# Machine-learning estimates for known or invented materials (not simulated directly)

Formula, Symmetry, Case, Method, Remark, Result
amorphous Si53Zr26Fe21 oxide, -, -, ML-r2SCAN+rVV10, a learned potential made the glass, energy of formation -3.00 eV/atom
I4/mmm In(110) on Pnma CaSnO3(010), -, -, ML-r2SCAN+rVV10, this method failed a lab check, interfacial work of separation 1.20 J/m2
NaSi₂N₃, "Cmc2₁, no. 36", -, ML-r2SCAN, without LO-TO splitting, highest phonon wavenumber at q = 0 (without LO–TO splitting) 1099 1/cm
MgTe₀.₆₈₇₅S₀.₃₁₂₅–Hg₀.₅Zn₀.₂₅Mg₀.₂₅Se heterointerface on a (001) Zn₀.₃₁₂₅Mg₀.₆₈₇₅Te substrate, -, -, ML-HSE06+SOC, this method failed a lab check, conduction-band edge of Hg₀.₅Zn₀.₂₅Mg₀.₂₅Se above that of MgS₀.₃₁₂₅Te₀.₆₈₇₅ -1.58 eV
a-Si₃₅.₃Sc₂.₃O₃₉.₃N₂₃.₁, -, -, ML-HSE06, a learned potential made the glass, estimated electronic gap counting tail states 4.28 eV
β-Al0.5In0.25Ga1.25O3/β-Al0.75Ga1.25O3 on β-In0.25Ga1.75O3(010), -, -, an ML model of a dielectric-dependent hybrid+SOC, this method failed a lab check, conduction-band edge of β-Al₀.₇₅Ga₁.₂₅O₃ above that of β-Al₀.₅In₀.₂₅Ga₁.₂₅O₃ 0.48 eV
Ni₂YSi, "P6₃/mmc, no. 194", -, ML-PBEsol+SOC, -, bulk resistivity at room temperature 15.1 micro-ohm cm
Ca2ReC2, Pnma, (201) surface, ML-PBEsol, -, work function 2.73 eV
PuCo₂Se₄, "C2/m, no. 12", -, ML-r2SCAN, without LO-TO splitting, highest phonon wavenumber at q = 0 (without LO–TO splitting) 232 1/cm
Gd₂Ba₃S₇, "I4/mmm, no. 139", (103) surface plane, ML-r2SCAN, -, work function 4.43 eV
InWN3, Pna21, (320) surface, ML-r2SCAN, -, specific surface energy 1.26 J/m2
Ba4Cu3O7, I-43m, -, ML-r2SCAN+U, -, mh 2.97 m₀
SrSn3Te4, Pm, "neutral Te vacancy, Te-rich", ML-r2SCAN+rVV10, -, formation energy E_f 2.16 eV
MoVGaO₇, "P1̄, no. 2", "Mo and V on each other's sites, charge: 0", ML-r2SCAN+U, -, energy required to interchange two atoms on nearby lattice sites 0.73 eV
Sr8Al10O5(BO3)12, P-1, interstitial O, ML-HSE06, further charges may be stable, (1+/0) defect level above the top of the valence band 0.84 eV
Pb₄Tl₂NaKBr₁₂, "P6₃mc, no. 186", -, ML-r2SCAN+rVV10, -, mh 1.46 m₀